Machine-learning estimates, not calculations

P63/mmc Ti2AlC(0001) on P4/mmm Sr2Nb5O9(001) was studied in ML-estimated r2SCAN+rVV10, where its ideal work of separation equals 2.51 J/m².
Within ML-estimated r2SCAN+rVV10, Sb(01-15) with a Sn(101) overlayer is found to have an ideal work of separation of 0.82 J/m².
Within ML-estimated r2SCAN+rVV10, Al3Sc(111) on Y-ended YB2(0001) (aluminium diboride structure) (remark: this method has passed no lab check, and failed one on pairs that react) is found to have an ideal work of separation of 2.3 J/m².
Within ML-estimated r2SCAN+rVV10, Pm-3m ZrRu(100) on Fddd TiSi2(010) is found to have an ideal work of separation of 4.46 J/m².
CoSi2(110) with a LaRh2(100) overlayer was studied in ML-estimated r2SCAN+rVV10, where its ideal work of separation equals 3.77 J/m².
Within ML-estimated r2SCAN+rVV10, P63/mmc Er(0001) on P4/mmm FeNi(100) is found to have an ideal work of separation of 3.9 J/m².
Pm-3m NbRh3(100) on Fm-3m Ir(100) was studied in ML-estimated r2SCAN+rVV10, where its ideal work of separation equals 7.36 J/m².
Within ML-estimated r2SCAN+rVV10, P63mc BeO(11-20) on P212121 BeO2H2(001) is found to have an ideal work of separation of 1.7 J/m².
Within ML-estimated r2SCAN+rVV10, I-42d ZnGeP2(100) on Pna21 ZnGeN2(010) is found to have an ideal work of separation of 1.95 J/m².
Within ML-estimated r2SCAN+rVV10, BeO(10-10) with a Cu(111) overlayer (remark: this method failed a lab check: work of separation) is found to have an ideal work of separation of 0.84 J/m².
Within ML-estimated r2SCAN+rVV10, P-6m2 LiPd(0001) on C2/m Pt3Si(110) is found to have an ideal work of separation of 3.44 J/m².
Within ML-estimated r2SCAN+rVV10, P63/mcm Sc5Si3(10-10) on Pnma BaCl2(100) (remark: this method failed a lab check: work of separation) is found to have an ideal work of separation of 0.91 J/m².
Within ML-estimated r2SCAN+rVV10, PbS(100) with a W2B(211) overlayer (remark: this method failed a lab check: work of separation) is found to have an ideal work of separation of 2.37 J/m².
RuO2(101) with a Zr3Te(100) overlayer was studied in ML-estimated r2SCAN+rVV10, where its ideal work of separation equals 4.44 J/m².
Within ML-estimated r2SCAN+rVV10, InS(101) with a Co2MnSi(110) overlayer (remark: this method failed a lab check: work of separation) is found to have an ideal work of separation of 1.56 J/m².
RbYS2(10-14) with an AlSb(110) overlayer was studied in ML-estimated r2SCAN+rVV10, where its ideal work of separation equals 0.49 J/m².
Within ML-estimated r2SCAN+rVV10, Os(0001) with a W5Si3(100) overlayer is found to have an ideal work of separation of 3.61 J/m².
Rb2PtCl6(110) with a RbBr(110) overlayer was studied in ML-estimated r2SCAN+rVV10, where its ideal work of separation equals 0.35 J/m².
Within ML-estimated r2SCAN+rVV10, AgMg(110) on MoC(10−11) (remark: this method has passed no lab check, and failed one on pairs that react) is found to have an ideal work of separation of 2.46 J/m².
MgWO4(010) with a CoSn2(100) overlayer was studied in ML-estimated r2SCAN+rVV10 (remark: this method failed a lab check: work of separation), where its ideal work of separation equals 0.34 J/m².
LaTaO4(100) with a SrHg(110) overlayer was studied in ML-estimated r2SCAN+rVV10 (remark: this method failed a lab check: work of separation), where its ideal work of separation equals 1.34 J/m².
Within ML-estimated r2SCAN+rVV10, ZrCl2(0001) with a RbLuSe2(0001) overlayer is found to have an ideal work of separation of 0.17 J/m².
Within ML-estimated r2SCAN+rVV10, WC(10-10) with a Ti(10-11) overlayer is found to have an ideal work of separation of 5.98 J/m².
Pb(110) with a PdCu3(110) overlayer was studied in ML-estimated r2SCAN+rVV10, where its ideal work of separation equals 2.36 J/m².